Estimated by a model fitted to DFT

[estimated r²SCAN+rVV10] hexagonal titanium (10-11)/tetragonal tellurium dioxide (100) (remark: this method failed a lab check: work of separation): work of separation = 6.53 J/m²
[estimated r²SCAN+rVV10] cubic rubidium hydride (110)/cubic barium stannate (100): work of separation = 1.77 J/m²
[estimated r²SCAN+rVV10] hexagonal Hf5Si3 (0001)/orthorhombic barium disilicate (100) (remark: this method failed a lab check: work of separation): work of separation = 1.26 J/m²
[estimated r²SCAN+rVV10] P63/mcm Zr5Ge3(10-10) on P-3m1 Cs2PtC2(10-10) (remark: this method failed a lab check: work of separation): work of separation = 0.68 J/m²
[estimated r²SCAN+rVV10] cubic xenon (111)/rhombohedral neodymium aluminate (01-12): work of separation = 0.25 J/m²
[estimated r²SCAN+rVV10] cubic Ba3SnO (100)/fcc gold (100): work of separation = 2.04 J/m²
[estimated r²SCAN+rVV10] rutile ruthenium dioxide (101)/tetragonal InPS4 (100) (remark: this method failed a lab check: work of separation): work of separation = 0.6 J/m²
[estimated r²SCAN+rVV10] cubic SrMg (111)/hexagonal YCu5 (0001): work of separation = 2.21 J/m²